Machine-learning estimates, not calculations

- P63/mmc Re(0001) on F-43m Li2AgSb(110): surrogate r2SCAN+rVV10 (remark: this method failed a lab check: work of separation) work of separation 2.21 J/m²
- film of WN(10-12) on Pm(0001): surrogate r2SCAN+rVV10 work of separation 3.52 J/m²
- film of Hf2Te(100) on Hf(10-11): surrogate r2SCAN+rVV10 work of separation 2.73 J/m²
- film of CoSn(10-10) on PdHg(101): surrogate r2SCAN+rVV10 work of separation 2.36 J/m²